Task: estimate the ML-DD-r2SCANH with spin-orbit coupling result for Li4O5Te [P-1].
Answer: estimated bandgap 6.73 eV

Task: estimate the ML-HSE06 result for Ti3CBaS [P-3m1].
Answer: estimated bandgap 0.00 eV

Task: estimate the ML-DD-r2SCANH result for Ca3Al2Ga4O12 [P4122].
Answer: estimated bandgap 6.78 eV

Q: What does ML-HSE06 give for Hf2Ni3Sn3Au [P2/m]?
A: The estimated bandgap is 0.00 eV.

Task: estimate the ML-HSE06 result for Al6HfO20W3 [P2_1/c].
Answer: estimated bandgap 3.86 eV

Task: estimate the ML-HSE06 result for Ni2SiTi [P-1].
Answer: estimated bandgap 0.00 eV

Task: estimate the ML-HSE06 result for KNaBaSiS4 [P21212].
Answer: estimated bandgap 3.97 eV

Q: What does ML-HSE06 give for GdGeNaO6Sn [P2_1]?
A: The estimated bandgap is 4.31 eV.

Task: estimate the ML-DD-RSH-CAM with spin-orbit coupling result for HfInO6Ta [Pnnm].
Answer: estimated bandgap 5.83 eV

Q: What does ML-HSE06+D3 give for TaW12NbF28 [Pm]?
A: The estimated bandgap is 1.71 eV.

Q: What does ML-HSE06 give for BeCdS2 [Pnma]?
A: The estimated bandgap is 3.24 eV.

Q: What does ML-HSE06 give for La6P3OS2 [C2/m]?
A: The estimated bandgap is 0.00 eV.

Q: What does ML-HSE06 give for CaLa3HgMnO8 [Amm2]?
A: The estimated bandgap is 2.63 eV.

Q: What does ML-GW (G0W0 from r2SCAN) give for Ge2S6SnSr [C2/c]?
A: The estimated bandgap is 2.57 eV.

Q: What does ML-DD-r2SCANH give for As2Ca4Te [Fd-3m]?
A: The estimated bandgap is 2.81 eV.

Q: What does ML-HSE06 give for Tl2Ba3O6 [I4/mmm]?
A: The estimated bandgap is 0.85 eV.

Q: What does ML-HSE06 give for Sc4SeTe3 [Pm-3m]?
A: The estimated bandgap is 0.00 eV.

Q: What does ML-HSE06 give for Be4H2O9Si2 [Cm]?
A: The estimated bandgap is 7.60 eV.

Task: estimate the ML-HSE06 result for BBaGaO4 [P2_1/c].
Answer: estimated bandgap 5.72 eV

Q: What does ML-G0W0 with spin-orbit coupling give for CdMg2O3 [P63mc]?
A: The estimated bandgap is 3.43 eV.

Task: estimate the ML-HSE06 result for In4LaY [Pmma].
Answer: estimated bandgap 0.00 eV

Q: What does ML-HSE06 with spin-orbit coupling give for As2BiSr [C2/m]?
A: The estimated bandgap is 0.00 eV.

Task: estimate the ML-HSE06 result for As3Cr2Mn3 [Cmce].
Answer: estimated bandgap 0.00 eV

Task: estimate the ML-GW (G0W0 from r2SCAN) result for Ba2O13P4 [C2/m].
Answer: estimated bandgap 7.96 eV